However they are worded, all statements below give machine-learned estimates of the named method's results, not calculations or measurements. Some random noise has been added.

[ML-HSE06] The E_bind (neutral defects, > 0 is attractive) for a defect pair of a W dopant on a Ga site and a Ba dopant on a Ga site (W_Ga–Ba_Ga) in zinc-blende GaAs is 0.7 eV.
If you need the pairing energy (energy cost of separating the pair) for neutral defects for the Ag interstitial paired with the Co interstitial in bixbyite indium sesquioxide (Ia-3), ML-HSE06 gives 0.4 eV.
Modelling a tungsten–bromine defect pair (Wᵢ–Br_O) in rutile tin dioxide (P4₂/mnm) with ML-HSE06, one finds that the complex binding energy (neutral pair from neutral constituents, energy cost of separating the pair) is -1.52 eV.
Checked the ML-HSE06 binding energy for neutral pair from neutral constituents (energy released on pairing) for the Mn–Li complex (Mn_{i}–Li_{i}) in cubic Sc2O3 and got 0.5 eV.
We consider Br on Te's site next to interstitial Ni in zinc-blende CdTe (F-43m), for which the ML-HSE06 association energy (energy cost of separating the pair) for neutral pair from neutral constituents is 0.3 eV.
Applied to a single Cu interstitial sitting between the Re film and the SiGe(100) surface (remark: an idealized interface), ML-r2SCAN gives the interface segregation energy (lowest-energy interface site minus semiconductor bulk site) as -1.85 eV.
Going by ML-HSE06, the binding energy (positive if they attract) (between neutral defects) for a C–Na defect pair (C<sub>i</sub>–Na<sub>Al</sub>) in θ-alumina (C2/m, No. 12) should be about 3.87 eV.
For the complex formed by a Nb dopant on a Si site and a Hf dopant on a Ge site (Nb(Si)–Hf(Ge)) in zinc-blende Si0.5Ge0.5 (an ordered alloy), ML-HSE06 gives the binding energy (neutral defects, > 0 is attractive) as 2.4 eV.
Applied to a dopant-vacancy complex of composition PS3V in Si, ML-HSE06 gives the full dissociation energy (cost of separating the cluster into a vacancy and individual dopants, all neutral) as 9.9 eV.
